* LaCuO2(01-12) deposited on Si(110), fit 2: ML-r²SCAN+rVV10 with HSE06 band edges valence band discontinuity ΔEv (positive if higher in LaCuO2) -1.80 eV
* GaSb(110) deposited on GeS(001): ML-r²SCAN+rVV10 with HSE06 band edges valence band discontinuity ΔEv (positive if higher in GaSb) 0.55 eV
* LiF(100) deposited on B4C(010): ML-r²SCAN+rVV10 with HSE06 band edges valence band discontinuity ΔEv (positive if higher in LiF) -5.01 eV
* Ac2O3(0001) deposited on RbTmO2(0001): ML-r²SCAN+rVV10 with HSE06 band edges (remark: 4f levels left out) valence band discontinuity ΔEv (positive if higher in Ac2O3) -3.60 eV
* FeP2(010) deposited on YCuO2(11-20): ML-r²SCAN+rVV10 with HSE06 band edges valence band discontinuity ΔEv (positive if higher in FeP2) 0.52 eV
* K2SO4(100) deposited on AlInP2(100) [zincblende (110)]: ML-r²SCAN+rVV10 with HSE06 band edges valence band discontinuity ΔEv (positive if higher in K2SO4) -2.60 eV
* NaBr(110) deposited on ZrCl2(0001): ML-r²SCAN+rVV10 with HSE06 band edges valence band discontinuity ΔEv (positive if higher in NaBr) -2.41 eV
* Cr2O3(01-12) deposited on ErNiSb(110): ML-r²SCAN+rVV10 with HSE06 band edges (remark: 4f levels left out) valence band discontinuity ΔEv (positive if higher in Cr2O3) -2.83 eV
* Pca21 PtGeSe(010) on Fd-3m Ge(111): ML-r²SCAN+rVV10 with HSE06 band edges valence band discontinuity ΔEv (positive if higher in PtGeSe) -0.61 eV
* Fd-3m La2Hf2O7(110) on P63mc CdS(0001)B: ML-r²SCAN+rVV10 with HSE06 band edges valence band discontinuity ΔEv (positive if higher in La2Hf2O7) -1.12 eV
* PbS(110) deposited on MgGeN2(100): ML-r²SCAN+rVV10 with HSE06 band edges valence band discontinuity ΔEv (positive if higher in PbS) 1.67 eV
* CuAlS2(110) deposited on ErNiSb(110): ML-r²SCAN+rVV10 with HSE06 band edges (remark: 4f levels left out) valence band discontinuity ΔEv (positive if higher in CuAlS2) -1.29 eV
* Pbca HfO2(010) on P213 RuSi(110): ML-r²SCAN+rVV10 with HSE06 band edges valence band discontinuity ΔEv (positive if higher in HfO2) -4.20 eV
* Cu3NbSe4(110) deposited on Li2CeN2(0001): ML-r²SCAN+rVV10 with HSE06 band edges valence band discontinuity ΔEv (positive if higher in Cu3NbSe4) -0.47 eV
* Sc2Te3(001) deposited on Na2S(110): ML-r²SCAN+rVV10 with HSE06 band edges valence band discontinuity ΔEv (positive if higher in Sc2Te3) 2.15 eV
* Bi2Se3(0001) deposited on Ca4As2O(001): ML-r²SCAN+rVV10 with HSE06 band edges valence band discontinuity ΔEv (positive if higher in Bi2Se3) -0.79 eV
* Fm-3m K2PdCl6(100) on Pna21 MgGeN2(100): ML-r²SCAN+rVV10 with HSE06 band edges valence band discontinuity ΔEv (positive if higher in K2PdCl6) -0.93 eV
* OsSi(110) deposited on SrPo(100): ML-r²SCAN+rVV10 with HSE06 band edges valence band discontinuity ΔEv (positive if higher in OsSi) 0.62 eV
* ZnSnO3(11-20) deposited on MoO3(100): ML-r²SCAN+rVV10 with HSE06 band edges valence band discontinuity ΔEv (positive if higher in ZnSnO3) 1.24 eV
* Na2S(110) deposited on Y2Ti2O7(100): ML-r²SCAN+rVV10 with HSE06 band edges valence band discontinuity ΔEv (positive if higher in Na2S) 1.31 eV
* Si(110) deposited on Si3Ge(112) [diamond structure (110)]: ML-r²SCAN+rVV10 with HSE06 band edges valence band discontinuity ΔEv (positive if higher in Si) -0.26 eV
* trigonal Si3N4(10-10) deposited on BaTe2(112): ML-r²SCAN+rVV10 with HSE06 band edges valence band discontinuity ΔEv (positive if higher in Si3N4) -2.00 eV
* R-3m KLaS2(10-14) on Fddd BaAu2P4(001): ML-r²SCAN+rVV10 with HSE06 band edges valence band discontinuity ΔEv (positive if higher in KLaS2) -1.60 eV
* Au2O3(110) deposited on PtS2(0001): ML-r²SCAN+rVV10 with HSE06 band edges valence band discontinuity ΔEv (positive if higher in Au2O3) -0.69 eV